compound  symmetry  functional  electronic dielectric permittivity ε<sub>el</sub> (r2SCAN meta-GGA)
Yb2ScPO6  P-1  ML-r²SCAN  5.19